Within ML-r2SCAN with HSE06 band edges, the α-Ga$_2$O$_3$(11$\bar{2}$0)/Yb interface (remark: this method failed a lab check) is found to have an electron barrier of 0.16 eV.